Approximate values: calculated results with some random noise added.

For reference, the approximate hybrid DFT (HSE06) pairing energy (neutral pair from neutral constituents, > 0 is attractive) for Al on Ga's site next to Sn on In's site in InGaZnO4 (P2/m, an ordered alloy) is about -0.01 eV.
Question: For a tin dopant on a gallium site paired with a fluorine dopant on an oxygen site (SnGa–FO) in monoclinic Ga2O3, what is the pairing energy (neutral pair from neutral constituents, > 0 is attractive) in approximate hybrid DFT (HSE06)? Answer: 0.22 eV.
For reference, the approximate hybrid DFT (HSE06) pairing energy (neutral pair from neutral constituents, > 0 is attractive) for an antimony dopant on a tin site paired with an aluminum dopant on a tin site (SbSn–AlSn) in rutile SnO2 is 2.7 eV.
[approximate hybrid DFT (HSE06)] The pairing energy (neutral pair from neutral constituents, > 0 is attractive) for an oxygen dopant on a carbon site paired with a beryllium dopant on a silicon site (OC–BeSi) in 4H-SiC (P63mc) is about 6.73 eV.
For a zirconium dopant on an aluminum site paired with a zinc dopant on an aluminum site (ZrAl–ZnAl) in alpha-Al2O3, the approximate hybrid DFT (HSE06) pairing energy (neutral pair from neutral constituents, > 0 is attractive) is 5.9 eV.
With the approximate hybrid DFT (HSE06) functional, the pairing energy (neutral pair from neutral constituents, > 0 is attractive) for antimony at a substitutional site paired with sulfur at a substitutional site (SbSi–SSi) in diamond cubic Si works out to about 1.18 eV.
The approximate hybrid DFT (HSE06) prediction for the pairing energy (neutral pair from neutral constituents, > 0 is attractive) of a silicon dopant on a gallium site paired with a magnesium dopant on a gallium site (SiGa–MgGa) in zinc blende GaAs (F-43m) is 2.06 eV.
The predicted pairing energy (neutral pair from neutral constituents, > 0 is attractive) for a magnesium dopant on a silicon site paired with a beryllium dopant on a silicon site (MgSi–BeSi) in 4H-SiC, using approximate hybrid DFT (HSE06), is about 0.95 eV.
For an oxygen vacancy defect paired with a sodium dopant on a zinc site (VO–NaZn) in zincite (ZnO) (remark: a level of Na_Zn may be missing), the pairing energy (neutral pair from neutral constituents, > 0 is attractive) expected from approximate hybrid DFT (HSE06) is about 1.90 eV.
For the pairing energy (neutral pair from neutral constituents, > 0 is attractive) of the hydrogen interstitial paired with a magnesium dopant on a gallium site (H(i)–Mg(Ga)) in zinc blende GaP (F-43m), approximate hybrid DFT (HSE06) yields 2.5 eV.
Note that the approximate hybrid DFT (HSE06) pairing energy (neutral pair from neutral constituents, > 0 is attractive) for Al on Sn's site next to F on O's site in rutile SnO2 (P42/mnm) is 2.89 eV.
